Machine-learning estimates, not calculations

| Formula | System | Functional | Result |
|---|---|---|---|
| monoclinic HfO2 | Cu_i-K_i pair | estimated HSE06 | binding energy (positive if they attract) (Fermi level at the conduction band's bottom) 0.31 eV |
| 4H-SiC | titanium on the silicon site paired with a beryllium atom at an interstitial site | ML-estimated HSE06 | pair binding energy for a Fermi level at the conduction band's bottom 0.97 eV |
| wurtzite GaN | interstitial H atom directly beside the Cl_N substitutional defect | ML-predicted HSE06 | binding energy (positive if they attract) (Cl_N(+2) + H_i(+1) → Cl_N–H_i(+3)) -0.79 eV |
| sapphire (Al2O3) | extra, interstitial K atom beside a Fe interstitial | surrogate HSE06 | reaction energy gain for Fe_i(+3) + K_i(+1) → Fe_i–K_i(+4) -0.94 eV |